Rough figures, taken from calculations and perturbed at random

| compound | symmetry | case | method | remark | result |
|---|---|---|---|---|---|
| Cu2O | Pn-3m | Cl–Zn defect pair (Cl_O–Zn_Cu) | approximate DFT-HSE06 | Cl_O–Zn_Cu(+2) is lower with its parts further apart | complex binding energy for Cl_O^{•} + Zn_Cu^{•} → (Cl_O-Zn_Cu)^{••} (positive if bound) -0.83 eV |
| BN | F-43m | boron–nitrogen divacancy (V_B–V_N) | approximate DFT-HSE06 | v_N can rearrange into a lower defect | complex binding energy for EF at the VBM (positive if bound) 2.53 eV |
| sinoite (N2OSi2) | - | O–vacancy defect pair (O_N–V_Si) | approximate DFT-HSE06 | O_N–v_Si can rearrange into a lower defect; v_Si(-3) may not be converged; v_Si can rearrange into a lower defect | complex binding energy for O_N^{•} + V_Si′′′ → (O_N-V_Si)′′ (positive if bound) 4.63 eV |
| wurtzite GaN | P63mc | Cd–Be defect pair (Cd_Ga–Be_i) | approximate DFT-HSE06 | - | complex binding energy for Cd_Ga′ + Be_i^{••} → (Cd_Ga-Be_i)^{•} (positive if bound) 1.85 eV |